Machine-learning estimates, not calculations

Compound; Space group; Case; Theory; Remark; Result
hexagonal boron nitride; -; complex formed by a vacancy on the nitrogen sublattice and germanium on the boron site; ML-HSE06; shallow levels aren't counted; transition level above valence band (0/-1) 4.26 eV
c-silicon; -; complex formed by vanadium in an interstitial position and a fluorine substitutional; ML-predicted HSE06; -; binding energy (positive if they attract) (F_Si(+1) + vanadium_i(+1) → F_Si–vanadium_i(+2)) 1.39 eV
alpha-quartz silica; P3221; complex formed by sodium in an interstitial position and phosphorus on the silicon site; ML-HSE06; shallow levels aren't counted; transition level above valence band (+2/0) 4.39 eV
zinc-blende silicon carbide; -; complex formed by germanium on the silicon site and a carbon antisite on the silicon site; ML-predicted HSE06; -; binding energy (positive if they attract) (C_Si(0) + Ge_Si(0) → C_Si–Ge_Si(0)) 0.02 eV
anatase titanium dioxide; -; complex formed by nickel in an interstitial position and beryllium on the titanium site; ML-predicted HSE06; shallow levels aren't counted; transition level above valence band (+3/+2) 0.54 eV
hexagonal lanthanum oxide; -; complex formed by potassium in an interstitial position and iron on the lanthanum site; ML-HSE06; shallow levels aren't counted; transition level above valence band (+3/+2) 0.27 eV
cassiterite (tin dioxide); -; complex formed by fluorine in an interstitial position and zinc on the tin site; estimated HSE06; -; binding energy (positive if they attract) (Zn_Sn(-1) + F_i(0) → Zn_Sn–F_i(-1)) 0.97 eV
cubic boron arsenide; F-43m; complex formed by hydrogen in an interstitial position and gallium on the boron site; ML-estimated HSE06; shallow levels aren't counted; transition level above valence band (0/-1) 0.92 eV